Surrogate-model predictions

{"formula": "hexagonal GaN", "case": "silicon-on-gallium substitution paired with an interstitial lithium atom", "xc": "ML-estimated hybrid DFT (HSE06)", "E_b (positive = bound) for (Si_{Ga}-Liᵢ)²⁺ from Si_{Ga}⁺ + Liᵢ⁺ [eV]": -0.5}
{"formula": "bixbyite In2O3", "sg": "Ia-3", "case": "As on In's site next to Be on In's site", "xc": "ML-predicted hybrid DFT (HSE06)", "E_b (positive = bound) for neutral pair from neutral constituents [eV]": 1.92}
{"formula": "zinc-blende Si₀.₅Ge₀.₅", "case": "oxygen-on-germanium substitution paired with an interstitial oxygen atom, long-range-ordered alloy", "xc": "ML-estimated hybrid DFT (HSE06)", "E_b (positive = bound) for (O_{Ge}-Oᵢ)⁺ from O_{Ge}⁺ + Oᵢ⁰ [eV]": 1.1}
{"formula": "monoclinic HfO₂", "sg": "No. 14", "case": "interstitial carbon atom paired with an interstitial manganese atom", "xc": "surrogate hybrid DFT (HSE06)", "E_b (positive = bound) for (Cᵢ-Mnᵢ)⁷⁺ from Cᵢ⁴⁺ + Mnᵢ³⁺ [eV]": -1.92}
{"formula": "rutile GeO2", "sg": "P42/mnm", "case": "Ca on Ge's site next to Ti on Ge's site", "xc": "ML-estimated hybrid DFT (HSE06)", "E_b (positive = bound) for E_F at midgap [eV]": 0.15}
{"formula": "zinc-blende GaAs", "sg": "F-43m", "case": "S on As's site next to interstitial Cu", "xc": "ML-estimated hybrid DFT (HSE06)", "E_b (positive = bound) for E_F at the VBM [eV]": -0.3}
{"formula": "β-Ga₂O₃", "case": "zirconium-on-gallium substitution paired with an interstitial nitrogen atom", "xc": "ML-estimated hybrid DFT (HSE06)", "E_b (positive = bound) for (Zr_{Ga}-Nᵢ)⁰ from Zr_{Ga}⁺ + Nᵢ⁻ [eV]": 1.06}
{"formula": "β-N₄Si₃", "case": "interstitial lithium atom paired with an interstitial sodium atom", "xc": "ML-estimated hybrid DFT (HSE06)", "E_b (positive = bound) for (Liᵢ-Naᵢ)²⁺ from Liᵢ⁺ + Naᵢ⁺ [eV]": -0.47}
{"formula": "w-AlN", "case": "iron-on-aluminum substitution paired with a magnesium-on-aluminum substitution", "xc": "surrogate hybrid DFT (HSE06)", "E_b (positive = bound) for (Fe_{Al}-Mg_{Al})²⁻ from Fe_{Al}⁻ + Mg_{Al}⁻ [eV]": -0.5}
{"formula": "diamond (C)", "case": "vacancy paired with an interstitial nickel atom", "xc": "ML-hybrid DFT (HSE06)", "E_b (positive = bound) for E_F at the CBM [eV]": 5.5}
{"formula": "quartz (O₂Si)", "sg": "No. 154", "case": "niobium-on-silicon substitution paired with a sulfur-on-oxygen substitution", "xc": "ML-estimated hybrid DFT (HSE06)", "E_b (positive = bound) for (Nb_{Si}-S_{O})⁰ from Nb_{Si}⁰ + S_{O}⁰ [eV]": 0.65}
{"formula": "alpha-Al₂O₃", "sg": "No. 167", "case": "silicon-on-aluminum substitution paired with an interstitial copper atom", "xc": "ML-predicted hybrid DFT (HSE06)", "E_b (positive = bound) for neutral pair from neutral constituents [eV]": 3.42}
{"formula": "rhombohedral perovskite AlLaO₃", "case": "gallium-on-aluminum substitution paired with a lithium-on-aluminum substitution", "xc": "ML-predicted hybrid DFT (HSE06)", "E_b (positive = bound) for (Ga_{Al}-Li_{Al})²⁺ from Ga_{Al}⁰ + Li_{Al}²⁺ [eV]": 0.11}
{"formula": "3C-CSi", "case": "cobalt-on-carbon substitution paired with a nitrogen-on-carbon substitution", "xc": "ML-hybrid DFT (HSE06)", "E_b (positive = bound) for E_F at the CBM [eV]": 0.71}
{"formula": "cubic AlAs", "case": "fluorine-on-arsenic substitution paired with a tellurium-on-arsenic substitution", "xc": "ML-predicted hybrid DFT (HSE06)", "E_b (positive = bound) for (F_{As}-Te_{As})³⁺ from F_{As}²⁺ + Te_{As}⁺ [eV]": -0.41}
{"formula": "CuAu-type In₀.₅Ga₀.₅As", "case": "germanium-on-gallium substitution paired with a tin-on-indium substitution, long-range-ordered alloy", "xc": "estimated hybrid DFT (HSE06)", "E_b (positive = bound) for (Ge_{Ga}-Sn_{In})²⁺ from Ge_{Ga}⁺ + Sn_{In}⁺ [eV]": -0.28}
{"formula": "diamond cubic Si", "sg": "Fd-3m", "case": "Pt on Si's site next to interstitial vanadium (V, which isn't a vacancy)", "xc": "ML-hybrid DFT (HSE06)", "E_b (positive = bound) for neutral pair from neutral constituents [eV]": 1.6}
{"formula": "cubic Y2O3", "sg": "Ia-3", "case": "Mg on Y's site next to Si on Y's site", "xc": "ML-hybrid DFT (HSE06)", "E_b (positive = bound) for (Mg_{Y}-Si_{Y})²⁻ from Mg_{Y}⁻ + Si_{Y}⁻ [eV]": 0.1}
{"formula": "hexagonal La₂O₃", "sg": "No. 164", "case": "gallium-on-lanthanum substitution paired with a nitrogen-on-oxygen substitution", "xc": "ML-hybrid DFT (HSE06)", "E_b (positive = bound) for (Ga_{La}-N_{O})³⁺ from Ga_{La}⁰ + N_{O}³⁺ [eV]": 1.39}
{"formula": "monoclinic O₂Zr", "case": "chlorine-on-oxygen substitution paired with a sulfur-on-oxygen substitution", "xc": "estimated hybrid DFT (HSE06)", "E_b (positive = bound) for (Cl_{O}-S_{O})⁺ from Cl_{O}⁺ + S_{O}⁰ [eV]": 0.35}
{"formula": "2H-MoS2", "sg": "P63/mmc", "case": "Be on Mo's site next to interstitial Li", "xc": "estimated hybrid DFT (HSE06)", "E_b (positive = bound) for (Be_{Mo}-Liᵢ)²⁻ from Be_{Mo}³⁻ + Liᵢ⁺ [eV]": 1.63}
{"formula": "cubic InP", "sg": "No. 216", "case": "cadmium-on-indium substitution paired with a lithium-on-indium substitution", "xc": "ML-predicted hybrid DFT (HSE06)", "E_b (positive = bound) for neutral pair from neutral constituents [eV]": 0.57}
{"formula": "zircon-type HfO₄Si", "case": "beryllium-on-hafnium substitution paired with a strontium-on-hafnium substitution", "xc": "ML-predicted hybrid DFT (HSE06)", "E_b (positive = bound) for (Be_{Hf}-Sr_{Hf})³⁻ from Be_{Hf}⁻ + Sr_{Hf}²⁻ [eV]": 0.45}
{"formula": "rutile TiO2", "sg": "P42/mnm", "case": "interstitial Fe next to interstitial Mn", "xc": "ML-estimated hybrid DFT (HSE06)", "E_b (positive = bound) for (Feᵢ-Mnᵢ)³⁺ from Feᵢ⁺ + Mnᵢ²⁺ [eV]": 0.24}
{"formula": "α-SnO", "sg": "P4/nmm", "case": "Cl on O's site next to S on O's site", "xc": "estimated hybrid DFT (HSE06)", "E_b (positive = bound) for E_F at the VBM [eV]": 0.06}
{"formula": "N₂OSi₂", "sg": "No. 36", "case": "sulfur-on-oxygen substitution paired with an interstitial hydrogen atom", "xc": "ML-predicted hybrid DFT (HSE06)", "E_b (positive = bound) for (S_{O}-Hᵢ)⁺ from S_{O}⁰ + Hᵢ⁺ [eV]": 0.47}
{"formula": "O₄SiZr", "sg": "No. 141", "case": "lanthanum-on-zirconium substitution paired with an interstitial chromium atom", "xc": "estimated hybrid DFT (HSE06)", "E_b (positive = bound) for (La_{Zr}-Crᵢ)²⁺ from La_{Zr}⁻ + Crᵢ³⁺ [eV]": 1.45}
{"formula": "HfZrO4", "sg": "Pc", "case": "W on Hf's site next to interstitial Li, an ordered alloy", "xc": "estimated hybrid DFT (HSE06)", "E_b (positive = bound) for (W_{Hf}-Liᵢ)³⁻ from W_{Hf}³⁻ + Liᵢ⁰ [eV]": 1.17}
{"formula": "c-BN", "case": "titanium-on-boron substitution paired with an interstitial cobalt atom", "xc": "estimated hybrid DFT (HSE06)", "E_b (positive = bound) for (Ti_{B}-Coᵢ)⁰ from Ti_{B}⁰ + Coᵢ⁰ [eV]": 1.9}
{"formula": "2H-Se₂W", "sg": "No. 194", "case": "interstitial nitrogen atom paired with an interstitial nickel atom", "xc": "ML-predicted hybrid DFT (HSE06)", "E_b (positive = bound) for (Nᵢ-Niᵢ)⁺ from Nᵢ⁰ + Niᵢ⁺ [eV]": 0.57}